According to ML-HSE, Pd8Sb [I4/mmm] has a predicted E_gap of 0.00 eV. At the ML-HSE level, Sn8Ti16O47Se [Cm] shows a predicted E_gap of 2.17 eV. At the ML model of an optimally tuned hybrid with spin-orbit coupling level, InBiSe3 [R-3m] shows a predicted E_gap of 0.71 eV. At the ML-HSE level, silver bismuth tungstate [I-4] shows a predicted E_gap of 3.78 eV. At the ML-HSE level, RuCdGeS4Cl2 [P3m1] shows a predicted E_gap of 1.22 eV. At the ML-HSE level, V2Al4O11 [P-1] shows a predicted E_gap of 4.03 eV. At the ML-HSE level, YMn11Ge11O36B [P1] shows a predicted E_gap of 2.55 eV. According to ML-HSE, PuZnLa3Se7 [P63] has a predicted E_gap of 2.23 eV. According to ML-HSE, Mn4Fe4Te5PSe6 [R-3m] has a predicted E_gap of 0.00 eV. According to ML-HSE, ordered KVTe1.5Se1.5 [Im-3m] has a predicted E_gap of 0.00 eV. According to ML-G0W0 with spin-orbit coupling, diarsenic trisulfide [P31] has a predicted E_gap of 2.95 eV. At the ML-HSE level, Ga3Zr2Rb3Cs4O9 [R-3m] shows a predicted E_gap of 2.59 eV. At the ML-HSE level, CaHf3MgZr3O12 [P21/c] shows a predicted E_gap of 1.41 eV. At the ML-HSE level, Cs2Rb4Ti3Ag6Se12 [C222] shows a predicted E_gap of 2.11 eV. At the ML-HSE level, NaInTeS [I212121] shows a predicted E_gap of 2.45 eV. According to ML-HSE, Y2NaS3 [C2/m] has a predicted E_gap of 0.00 eV. According to ML-HSE, FeCrLiSrK2F11 [P-1] has a predicted E_gap of 4.08 eV. According to ML-HSE, Co4Ga2Pt [Cmmm] has a predicted E_gap of 0.00 eV. According to ML-HSE, SrBe5N4 [P2/m] has a predicted E_gap of 3.21 eV. At the ML-HSE level, CaIn2Te4 [I-4] shows a predicted E_gap of 2.30 eV. According to ML-HSE, SnCaGe [Pnma] has a predicted E_gap of 0.00 eV. According to ML-HSE, Tl2Te2S [P21/c] has a predicted E_gap of 0.92 eV. According to ML-HSE, MgSiAs2 [Pmc21] has a predicted E_gap of 0.93 eV. At the ML-QSGW level, Rb3Mg2NpS6 [C2/m] shows a predicted E_gap of 3.00 eV.